Estimates from a network trained on simulations for materials that may not exist (not calculations)

ML-DFT (r2SCAN) run on cubic La6CoSn2 (space group Fm-3m, cubic) finished: formation enthalpy = -0.51 eV/atom
ML-DFT (PBEsol) run on trigonal Y6PtRh23Zn6 (space group P3m1, trigonal), (0001) face finished: surface formation energy = 1.85 J/m^2
ML-r2SCAN+rVV10 with HSE06 band edges run on K2Te (space group Fm-3m), V on K's site, in the growth that favours it most (remark: further charges may be stable) finished: defect formation energy with EF halfway between the VBM and CBM = 1.85 eV
ML-hybrid DFT (HSE06) run on orthorhombic Cs2NaGdH4F2 (space group Imm2, orthorhombic) finished: electronic contribution to the dielectric constant = 2.77
ML-r2SCAN+rVV10 run on single-layer ZrNCl contacted by Pb (100) finished: rigid work of separation = 0.28 J/m^2
ML-DFT (r2SCAN) run on RuB2/Si (110) finished: interface energy E_int = 0.97 J/m^2
ML-r2SCAN with HSE06's shift run on glassy Hf0.66Zr0.15Al0.12Si0.07O1.411N0.353 (remark: a learned potential made the glass; this method failed a lab check) finished: estimated Tauc bandgap Eg = 3.99 eV
ML-DFT (r2SCAN) run on tetragonal Sr2LaPd (space group P4/nmm, tetragonal), (111) face finished: surface formation energy = 0.52 J/m^2
ML-DFT (r2SCAN) run on Al7InSn4Rh (space group P63mc) finished: plasma frequency ωp = 3.94 eV
ML-DFT (r2SCAN) run on Pb3Os on amorphous ZrO2 with 2 O/nm² between them (remark: a learned potential made the glass) finished: unrelaxed work of adhesion = 1.07 J/m^2
ML-DFT (r2SCAN) run on orthorhombic Hf2Sc6Sn3Pd6Pt16 (space group Pmmm, orthorhombic) finished: B0 = 190 GPa
ML-DFT (r2SCAN) run on Ti2AgAu2 (space group C2/m) finished: shear elastic modulus = 50 GPa